Properties predicted by machine learning for real and hypothetical materials.

With ML-r2SCAN+rVV10, we obtain for P-3m1 La2O2S(01-11) on F-43m NbFeSb(110) an interfacial dipole shift of -1.3 eV.
With ML-r2SCAN+SOC, we obtain for C20H15BrN2OS [C2/c, No. 15] a spin-splitting coefficient αVB of 0.000 eV Å.
With ML-r2SCAN+U, we obtain for Pu2NiF6 [P4_2/mnm, No. 136] a TMF of 73 K.
Calculations on Mg8Sn2Bi [C2/m, No. 12] with ML-DFT (r2SCAN) yield a universal anisotropy of 0.7.
With ML-DFT (r2SCAN), we obtain for Ti8RhGe2Sb4 [I-42m] a cohesion energy of 4.7 eV/atom.
Calculations on RaAcRhO4 [I4mm, No. 107] with ML-hybrid DFT (HSE06) yield a bandgap calculated with spin–orbit coupling (SOC) of 2.0 eV.
With ML-r2SCAN+SOC, we obtain for MoO2Cl2 [Pmc21] a spin-splitting parameter α of the conduction band of 0.149 eV Å.
Calculations on RbBiSe2 [P6_3/mmc, No. 194] with ML-r2SCAN+rVV10 yield a volume per atom of 32 Å³ per atom.
Calculations on Sr3ScInSb4 [Cc] with ML-DFT (r2SCAN) yield a volume per atom of 34 Å³ per atom.
Calculations on Mg15MnNiBiRh2 [C2/m, No. 12] with ML-DFT (r2SCAN) yield a lowest-energy plasmon of 12 eV.
Calculations on Zr2PtAs2 [P6_3/mmc, No. 194] with ML-DFT (r2SCAN) yield a reflectivity at 450 nm of 47 %.
Calculations on InMnN3 [C2/c] with ML-r2SCAN+U yield a bandgap calculated with spin–orbit coupling (SOC) of 0.5 eV.
With ML-DFT (r2SCAN), we obtain for Pd4IrAl [Cmmm] an absorption cross section per unit volume of a small sphere in water from 700 to 1350 nm of 3.2 μm²/μm³.
Calculations on HfNI [R-3m] with ML-r2SCAN shifted to the HSE06 gap+SOC yield a real part of the refractive index at 589 nm with the electric field perpendicular to c of 2.7.
Calculations on KNaCdO4 [P4_332, No. 212] with ML-DFT (r2SCAN) yield a highest zone-center longitudinal optical phonon frequency of 833 cm⁻¹.
Calculations on ScAg2SnTe2S2 [P2/m, No. 10] with ML-r2SCAN+rVV10 yield an imaginary part of the interband dielectric function at 1.25 eV of 5.7.
With ML-r2SCAN+rVV10, we obtain for Ni(001)/Ti-ended Ti5Si3(0001) an equilibrium interface separation deq of 1.2 Å.
With ML-r2SCAN+rVV10, we obtain for a neutral La vacancy in K2HgLa [Fm-3m] a net moment change per monovacancy (ΔM_vac) of 0.23 μB.
Calculations on Na2LiAlH6 [P21/c] with ML-r2SCAN+SOC yield a r2SCAN+SOC band gap of 3.7 eV.
With ML-DFT (r2SCAN), we obtain for RaF2 [Pnma, No. 62] a largest phonon frequency in the Brillouin zone of 339 cm⁻¹.
Calculations on V5WAg2 [P-4m2] with ML-DFT (r2SCAN) yield a Poisson's ratio σ of 0.30.
Calculations on Ca(001) on Ti-ended Ti2AlN(0001) (211 MAX structure) with ML-r2SCAN+rVV10 (remark: this method failed a lab check) yield a Young's contact angle of 1 degrees.
With ML-r2SCAN and r2SCAN+rVV10, we obtain for SnSeS [P6_3mc, No. 186] a n_max − n_min of 0.51.
Calculations on K4Al2O5 [P21/c] with ML-r2SCAN+U and HSE06 yield a total integrated IR intensity of 4803 km/mol.